This document contains no calculations or measurements, only machine-learned estimates of what each named method would give. Some random noise has been added.

The predicted defect-pair binding energy for Si (Fd-3m) containing one Cl atom in an interstitial position and As on the Si sublattice as nearest neighbours (remark: all defects neutral), using surrogate HSE06, is 0.8 eV.
As for Ge with the Hf_Ge substitutional defect sitting right next to an extra Cu atom between lattice sites (remark: all defects neutral), the pairwise binding energy with surrogate HSE06 comes out at 0.8 eV.
The surrogate HSE06 functional places the defect-defect binding energy for the nearest-neighbour configuration of B occupying one Si site and La occupying one Si site in silicon (remark: all defects neutral) at 1.0 eV.
The neutral complex binding energy obtained with surrogate HSE06 for the As_Ge substitutional defect and Ru substituting for Ge on neighbouring sites in SiGe, ordered as zinc blende (the real alloy is random) is 1.05 eV.
